A machine-learned model estimated all of the following values to approximate the stated functional; they are not calculations or measurements. Some random noise has been added.

In the case of a single Zn atom replacing Si at the SiGe(110) face beneath a layer of Pt2Si (remark: an idealized interface), the best-site segregation energy (interface minus semiconductor interior) from ML-r2SCAN is -0.11 eV.
In the case of Zr at an interstitial site at the Lu5Si3/Si(001) interface (remark: an idealized interface), the segregation energy (minimum dopant energy over interface sites minus its energy within the semiconductor) from ML-r2SCAN is -2.1 eV.
With the ML-r2SCAN functional, the bulk-to-interface segregation energy for substitutional Ge sitting between the Ta2Ni film and the Si(111) surface (remark: an idealized interface) works out to 0.2 eV.
The ML-r2SCAN segregation energy (negative when the best interface site is more stable than a site inside the semiconductor) for the Al interstitial located at the Si(110)/Be5Au boundary (remark: an idealized interface) is -1.88 eV.
Within ML-r2SCAN, the segregation energy (minimum dopant energy over interface sites minus its energy within the semiconductor) for Zn on the Ge sublattice at the interface between VNi2 and Ge(001) (remark: an idealized interface) comes to -1.3 eV.
ML-r2SCAN predicts the segregation energy (negative when the best interface site is more stable than a site inside the semiconductor) for an interface between Rh2Si and Si(110) containing one Zn atom in an interstitial position (remark: an idealized interface) to be about -2.19 eV.
Checked the ML-r2SCAN best-site segregation energy (interface minus semiconductor interior) for a single As atom replacing Ge at an interface site in the Au2Ga/Ge(001) stack (remark: an idealized interface) and got -1.1 eV.
System: the LaZn/Si(001) heterointerface hosting Pt at an interstitial site (remark: an idealized interface); functional: ML-r2SCAN; energy of segregation (dopant at the optimal interface site minus dopant in the semiconductor): about -2.2 eV.
ML-r2SCAN segregation energy (final minus initial energy as the dopant leaves the semiconductor interior for the best interface site) for As on the Si sublattice at an interface site in the Yb (fcc)/Si(110) stack (remark: an idealized interface): -1.6 eV.
As for an interstitial Cr atom at the junction of Ni3Ge and Si(110) (remark: an idealized interface), the segregation energy (minimum dopant energy over interface sites minus its energy within the semiconductor) with ML-r2SCAN comes out at about -2.4 eV.
Result for Cr at an interstitial site at the junction of amorphous Al2Si2O7 and Ge(001) (remark: an idealized interface; a learned potential made the glass), ML-r2SCAN level, solute segregation energy (energy with the dopant at its preferred interface site less that with it in the semiconductor): -1.40 eV.
For the dopant segregation energy (positive if the dopant prefers the semiconductor interior to every interface site) of the Mo_i defect placed at the amorphous In0.9P0.1O1.6-on-Si(001) interface (remark: an idealized interface; a learned potential made the glass), ML-r2SCAN yields 0.2 eV.
